All results below come from a machine-learned surrogate that estimates what the named method would give; none is a calculation or measurement. Some random noise has been added.

The ML-r2SCAN+rVV10 number for the work of separation (relaxed separated slabs minus the joined interface, per unit area, with the impurity on its preferred side) of the Tl(0001)-on-Fe2P-type Pd2Si(0001) interface carrying 13.8 Al atoms per square nanometre (remark: this method has passed no lab check, and failed one on pairs that react) is about 1.13 J m⁻².
The binding energy (positive if they attract) (between neutral defects) for Ba on Si's site next to In on Si's site in diamond cubic Si (Fd-3m), according to ML-HSE, is about 1.0 eV.
In the case of the B_i–Sn_Ge pair in diamond-cubic germanium, the binding energy Eb (positive means attraction) for neutral defects from ML-HSE is 0.28 eV.
In the ML-HSE description of the nearest-neighbour pair of a vacant Se site and a single As atom replacing W in 1L-WSe2, the association energy (energy released on pairing, with all species neutral) is about 2.0 eV.
Q: What is the ML-HSE binding energy Eb (neutral pair from neutral constituents, positive means attraction) for a vacancy of As next to In on B's site in cubic BAs (F-43m)? A: about 3.4 eV.
When TiO2-terminated cubic perovskite-type SrTiO3(001) coated with TiN(001), with a sheet density of 6.6e14 O atoms per cm² at the boundary (remark: not checked against measurements) is treated with ML-r²SCAN, the relaxed work of adhesion is 0.7 J m⁻².
ML-HSE predicts the association energy (> 0 is attractive) for neutral defects for Bi on Te's site next to interstitial Cl in zinc-blende CdTe (F-43m) to be 0.9 eV.
The ML-HSE data give the binding energy of the complex for neutral pair from neutral constituents (energy released on pairing) for the Ta_Al-Si_As associate in B3 AlAs as 1.9 eV.
For a system consisting of Sb(0001) deposited over Al impurities at 5.8e14 cm⁻² on Al2O3(0001) (corundum type) (remark: this method failed a lab check: a work of adhesion's change between two substrates), the ML-r2SCAN+rVV10 interfacial work of separation (both surfaces relaxed, impurity retained by the one that binds it more strongly) is about 1.01 J m⁻².
ML-HSE complex binding energy (positive = bound) for neutral pair from neutral constituents for a Ba$_{Sn}$-N$_{O}$ pair in tetragonal tin monoxide: about 0.1 eV.
Entry for a single Au interstitial sitting between the amorphous Al2Mg2O5 film and the Si(100) surface (remark: an idealized interface; a learned potential made the glass): ML-r²SCAN interfacial segregation energy = -2.0 eV.
With the ML-HSE functional, the attachment energy (one extra neutral interstitial joining a neutral cluster, positive if bound) for the complex formed when a single Al interstitial joins a vacant site bordered by one In in substitutional positions in Ge works out to 4.1 eV.
The ML-r²SCAN functional places the dopant segregation energy for the Ta3Sn (relaxed from COD 4123983)/Si(110) heterointerface hosting H at an interstitial site (remark: an idealized interface) at -1.3 eV.
Density functional theory with ML-r2SCAN+rVV10 puts the relaxed work of separation for a film of Cu(111) on Co2Si-type Ni2Si(210) with Cl at a dose of 9.7e14 cm^-2 at the interface (remark: this method has passed no lab check, and failed one on pairs that react) at 1.2 J m⁻².
